Task: estimate the ML-r2SCAN+rVV10 result for a MoSi2(110) contact to monolayer SnS2.
Answer: work of adhesion W_adh for rigid separation 2.64 J m⁻²

Task: estimate the ML-r2SCAN with HSE06's shift result for amorphous Si73Co27 oxynitride with 18% N (remark: a learned potential made the glass; this method failed a lab check).
Answer: predicted E_Tauc 4.51 eV

Q: What does ML-r2SCAN give for SrSc2TiS6 [C2/m]?
A: The isotopically pure average lattice thermal conductivity at 300 K (r2SCAN, BTE) is 2.57 W m⁻¹ K⁻¹.

Task: estimate the ML-r2SCAN result for Ba4AgP [P4/mmm] (remark: without LO-TO splitting).
Answer: highest Γ-point phonon frequency 150 cm-1

Q: What does ML-r2SCAN give for Au6Cu2Zn [No. 12]?
A: The predicted Eg is 0.00 eV.

Q: What does ML-r2SCAN+rVV10 give for C12H12CuN2O6 [Cc]?
A: The G is 9.2 GPa.

Q: What does ML-r2SCAN+rVV10 give for C22H28N4O6 [No. 2]?
A: The predicted Eg is 2.87 eV.

Task: estimate the ML-r2SCAN+rVV10 with HSE06 band edges result for a Mo(110) contact to monolayer h-BN (remark: this method failed a lab check).
Answer: Schottky barrier height for electrons 2.07 eV